## LaIr5/β-Ga2O3 (001) Schottky junction
ML-r2SCAN with HSE06 band edges results
remark: this method failed a lab check
n-type Schottky barrier: 0.37 eV

## NbB on ZnO(10-10)
ML-r2SCAN with HSE06 band edges results
remark: this method failed a lab check
n-type Schottky barrier: 0.01 eV

## HfGa3/aluminum nitride (0001) Schottky junction
ML-r2SCAN with HSE06 band edges results
remark: this method failed a lab check
n-type Schottky barrier: 2.45 eV

## ScSn2/c-BN (001) Schottky junction
ML-r2SCAN with HSE06 band edges results
remark: this method failed a lab check
n-type Schottky barrier: 3.02 eV

## NiBi2/aluminum nitride (0001) Schottky junction
ML-r2SCAN with HSE06 band edges results
remark: this method failed a lab check
n-type Schottky barrier: 2.29 eV

## dititanium nitride/silicon (100) Schottky junction, with segregated P
ML-r2SCAN with HSE06 band edges results
remark: this method failed a lab check
n-type Schottky barrier: 0.40 eV

## ZrIr3/silicon (100) Schottky junction, with segregated Ga
ML-r2SCAN with HSE06 band edges results
remark: this method failed a lab check
n-type Schottky barrier: 0.54 eV

## Sc5Si3/silicon (110) Schottky junction, with segregated Ge
ML-r2SCAN with HSE06 band edges results
remark: this method failed a lab check
n-type Schottky barrier: 0.25 eV

## TiRu/silicon (100) Schottky junction, with segregated O
ML-r2SCAN with HSE06 band edges results
remark: this method failed a lab check
n-type Schottky barrier: 0.42 eV

## titanium monoboride/gallium nitride (0001) Schottky junction
ML-r2SCAN with HSE06 band edges results
remark: this method failed a lab check
n-type Schottky barrier: 0.69 eV

## divanadium carbide/silicon (111) Schottky junction, with segregated S
ML-r2SCAN with HSE06 band edges results
remark: this method failed a lab check
n-type Schottky barrier: 0.44 eV

## nickel/aluminum nitride (10-10) Schottky junction
ML-r2SCAN with HSE06 band edges results
remark: this method failed a lab check
n-type Schottky barrier: 3.13 eV

## TiRe/germanium (111) Schottky junction
ML-r2SCAN with HSE06 band edges results
remark: this method failed a lab check
n-type Schottky barrier: 0.48 eV

## VIr/aluminum nitride (10-10) Schottky junction
ML-r2SCAN with HSE06 band edges results
remark: this method failed a lab check
n-type Schottky barrier: 2.80 eV

## AuSn/zinc oxide (000-1) Schottky junction
ML-r2SCAN with HSE06 band edges results
remark: this method failed a lab check
n-type Schottky barrier: 0.21 eV

## Y5Sn3/diamond (111) Schottky junction
ML-r2SCAN with HSE06 band edges results
remark: this method failed a lab check
n-type Schottky barrier: 4.00 eV

## CoGa3 on diamond(001)
ML-r2SCAN with HSE06 band edges results
remark: this method failed a lab check
n-type Schottky barrier: 4.56 eV

## Pd2Ga/H-terminated diamond (110) Schottky junction
ML-r2SCAN with HSE06 band edges results
remark: this method failed a lab check
n-type Schottky barrier: 4.91 eV

## HfRh3/AlGaN2 (10-10) Schottky junction
ML-r2SCAN with HSE06 band edges results
remark: this method failed a lab check
n-type Schottky barrier: 2.04 eV

## Sc5Si3/zinc oxide (10-10) Schottky junction
ML-r2SCAN with HSE06 band edges results
remark: this method failed a lab check
n-type Schottky barrier: -0.25 eV

## LaPt2/F-terminated diamond (110) Schottky junction
ML-r2SCAN with HSE06 band edges results
remark: this method failed a lab check
n-type Schottky barrier: 0.61 eV

## ErPt2/diamond (110) Schottky junction
ML-r2SCAN with HSE06 band edges results
remark: this method failed a lab check; 4f levels left out
n-type Schottky barrier: 4.12 eV

## Gd3Si5 on N-terminated diamond(110)
ML-r2SCAN with HSE06 band edges results
remark: this method failed a lab check; 4f levels left out
n-type Schottky barrier: 2.52 eV

## PdSn4/c-BN (001) Schottky junction
ML-r2SCAN with HSE06 band edges results
remark: this method failed a lab check
n-type Schottky barrier: 3.27 eV